ML-r2SCAN, quasi-harmonic to first order predicts that La4Ti9Bi6 (I-43d) has a mean linear thermal expansion at 300 K by r2SCAN of 11.7 10⁻⁶/K.

ML-DFT-r2SCAN predicts that Ba2In2O5 (Ima2) (remark: without LO-TO splitting) has a highest zone-center phonon frequency of 649 cm⁻¹.